Q: What does ML-r²SCAN give for Bi2TeSe2 in R3m?
A: The hole effective mass mp* is 0.48 m0.

Q: What does ML-r2SCAN+U give for Lu2CuMnO5 in P21?
A: The hole effective mass mp* is 5.7 m0.

Q: What does ML-r2SCAN+rVV10 give for C9H14N2O2S2 in P-1?
A: The hole effective mass mp* is 7.8 m0.

Task: estimate the ML-r2SCAN+U+rVV10 result for BaCr2Fe2SeO12 in P21/c.
Answer: hole effective mass mp* 8.3 m0

Q: What does ML-r2SCAN+rVV10 give for Li4Hf3S8 in R-3m?
A: The hole effective mass mp* is 0.87 m0.

Task: estimate the ML-r2SCAN+U result for TlVTeO6 in Ima2.
Answer: hole effective mass mp* 3.21 m0

Q: What does ML-r2SCAN+rVV10 give for LiLaI4 in P2/c?
A: The hole effective mass mp* is 1.52 m0.

Q: What does ML-r2SCAN+rVV10 give for Ba8Sr4Zr9Ti3O36 in P4212?
A: The hole effective mass mp* is 2.51 m0.

Task: estimate the ML-r²SCAN result for AgCrGeS3 in Cmcm.
Answer: hole effective mass mp* 1.11 m0

Task: estimate the ML-r²SCAN result for Ca10(PO4)6S in P-3.
Answer: hole effective mass mp* 19.2 m0

Task: estimate the ML-r2SCAN+rVV10 result for CsNa2Sb in Pmmn.
Answer: hole effective mass mp* 0.83 m0

Q: What does ML-HSE06 with spin-orbit coupling where it matters, averaged at 300 K, over all directions give for NaLa4GaS8 in I-4 (carriers: holes)?
A: The direction-averaged hole mass from HSE06 is 1.14 m0.

Q: What does ML-r²SCAN give for Li4BaP2 in R-3m?
A: The hole effective mass mp* is 0.68 m0.

Task: estimate the ML-r2SCAN+U result for NiTi8O16 in P1.
Answer: hole effective mass mp* 14.4 m0

Q: What does ML-r²SCAN give for K2ScNb5O15 in C2/m?
A: The hole effective mass mp* is 5.0 m0.

Q: What does ML-r²SCAN give for Pb6O(BO3)3F in Pbcm?
A: The hole effective mass mp* is 3.00 m0.

Q: What does ML-r2SCAN, without spin-orbit coupling, averaged at 300 K, over all directions give for K2CaMgCl6 in P1?
A: The average effective mass of holes is 6.9 m0.

Task: estimate the ML-r2SCAN+rVV10 result for ZrC5H5Br3 in P-1.
Answer: hole effective mass mp* 3.01 m0

Task: estimate the ML-r2SCAN+rVV10 result for Na4Li7CuP4 in P-43m.
Answer: hole effective mass mp* 0.65 m0

Task: estimate the ML-r²SCAN result for NaAlW2O8 in C2/c.
Answer: hole effective mass mp* 6.3 m0

Task: estimate the ML-r²SCAN result for K2AgAcF8 in P-1.
Answer: hole effective mass mp* 11.8 m0

Q: What does ML-r²SCAN give for CaSnPu2O8 in Pmc21?
A: The hole effective mass mp* is 5.3 m0.

Task: estimate the ML-r2SCAN+U result for Nb(CO3)2 in P41.
Answer: hole effective mass mp* 6.1 m0

Q: What does ML-r²SCAN give for AgAlP2S6 in Fdd2?
A: The hole effective mass mp* is 2.44 m0.